Machine-learning estimates, not calculations

ML-HSE06 gives the Mn_i–N_i center in monoclinic hafnium dioxide (#14) a binding energy Eb (positive = bound) for (Mn_i-N_i)^{••} formed from Mn_i^{••} + N_i^{×} of 1.32 eV.